Predictions of a model fitted to DFT (not simulated directly):

Calculations on gallium vanadium sulfide (GaV3S8) [Cm] with ML-PBE0 yield an estimated electronic band gap of 1.13 eV.
With ML-HSE06, we obtain for mercury zinc indium iodide (HgZn2In2I6) [P2/m] an estimated electronic band gap of 2.46 eV.
Calculations on YP3S9 [P2_1/m] with ML-HSE06 yield an estimated electronic band gap of 3.03 eV.
With ML-HSE06, we obtain for FrSbAs2 [C2/c] an estimated electronic band gap of 1.44 eV.